Machine-learning estimates, not calculations

4H-SiC, substitutional Al on the Si sublattice next to Cl at a C site by ML-predicted HSE06 (remark: shallow levels aren't counted) -> E(-1/-2) − E_VBM 3.14 eV
alpha-Al2O3 (space group R-3c), nearest-neighbor pair of a Ta atom occupying an Al site and a Lu atom occupying an Al site by ML-HSE06 (remark: shallow levels aren't counted) -> transition level above valence band (0/-1) 7.15 eV
monoclinic HfO2, Hf vacancy with the N_i defect as its nearest neighbour by ML-HSE06 (remark: shallow levels aren't counted) -> transition level above valence band (-2/-3) 3.33 eV
bixbyite In2O3, nearest-neighbour configuration of the N interstitial and an interstitial H atom by ML-estimated HSE06 (remark: shallow levels aren't counted) -> +2/0 thermodynamic level (from VBM) 1.43 eV